Estimates for ideal, clean interfaces

crystal  functional  remark  work of separation W_sep [J/m^2]
hexagonal LaGa2(0001) on top of cubic TbHg(100)  ML-r²SCAN+rVV10  -  2.53
hexagonal Pm(0001) on top of orthorhombic PdGe(111)  ML-r²SCAN+rVV10  -  3.18
Pm-3m TbZn(110) on P-3m1 TiSe2(0001)  ML-r²SCAN+rVV10  -  1.8
MAX-phase Ti2GaN(0001) on top of rock-salt HoS(100)  ML-r²SCAN+rVV10  -  2.29
orthorhombic Ta3I7(001) on top of cubic Ag2O(100)  ML-r²SCAN+rVV10  -  0.53
cubic Li3Sb(110) on top of cubic BP(110)  ML-r²SCAN+rVV10  -  1.11
cubic LaMg2(111) on top of α-MoGe2(001)  ML-r²SCAN+rVV10  -  2.85
P63/mmc TiSe(10-10) on Fm-3m ScSb(100)  ML-r²SCAN+rVV10  -  0.46
hexagonal V2AlC(0001) on top of tetragonal XeIF7(001)  ML-r²SCAN+rVV10  this method failed a lab check: work of separation  3.92
orthorhombic KAuO2(010) on top of tetragonal CuGaSe2(101)  ML-r²SCAN+rVV10  -  0.39
hexagonal YCu5(0001) on top of cubic MgS(100)  ML-r²SCAN+rVV10  this method failed a lab check: work of separation  1.05
Fm-3m HfC(100) on P-3m1 SnSe2(0001)  ML-r²SCAN+rVV10  this method failed a lab check: work of separation  0.87
P42/mnm CrO2(100) on I41/amd YPO4(100)  ML-r²SCAN+rVV10  this method failed a lab check: work of separation  0.96
Cmcm Y3Ge4(001) on Pm-3m SrMg(100)  ML-r²SCAN+rVV10  -  1.72
orthorhombic Hf3AlN(010) on top of hexagonal Hf3Al3C5(0001)  ML-r²SCAN+rVV10  -  3.55
hexagonal Re(10-10) on top of orthorhombic Ag3PSe4(010)  ML-r²SCAN+rVV10  this method failed a lab check: work of separation  2.24
tetragonal Ta2Ni(211) on top of B2 HoRh(110)  ML-r²SCAN+rVV10  -  3.7
trigonal BaMg2As2(0001) on top of rhombohedral MgTiO3(0001)  ML-r²SCAN+rVV10  -  1.24
tetragonal Ba2SnO4(001) on top of cubic SrZrO3(100)  ML-r²SCAN+rVV10  -  2.49
P4/mmm SrNb4O6(001) on Pm-3m NiAl(110)  ML-r²SCAN+rVV10  -  1.5
hexagonal Ti2AlC(0001) on top of A15 Nb3Au(100)  ML-r²SCAN+rVV10  -  4.45
pyrite-type RuTe2(100) on top of scheelite CaWO4(101)  ML-r²SCAN+rVV10  -  0.34
tetragonal Nb5Si3(101) on top of WC-type ZrTe(10-11)  ML-r²SCAN+rVV10  -  3.4
tetragonal PdHg(101) on top of cubic Nb3Ge(100)  ML-r²SCAN+rVV10  -  2.8
L21 Co2FeAl(100) on top of monoclinic SrNb2O6(011)  ML-r²SCAN+rVV10  this method failed a lab check: work of separation  0.92
orthorhombic V3B4(001) on top of monoclinic AlWO4(20-1)  ML-r²SCAN+rVV10  this method failed a lab check: work of separation  2.12
I-42m Ag2BaGeS4(001) on Fm-3m PbTe(110)  ML-r²SCAN+rVV10  -  0.5
cubic Fe3O4(100) on top of cubic GeTe(100)  ML-r²SCAN+rVV10  this method failed a lab check: work of separation  1.07
orthorhombic InOF(011) on top of cubic BeS(100)  ML-r²SCAN+rVV10  -  2.14
I4/mmm VNi3(001) on Pmmn Cu3Al(001)  ML-r²SCAN+rVV10  -  3.82
Im-3m K(110) on Cmcm TaB(001)  ML-r²SCAN+rVV10  -  0.98
ε-Cu15Si4(100) on top of cubic Ir(111)  ML-r²SCAN+rVV10  -  4.03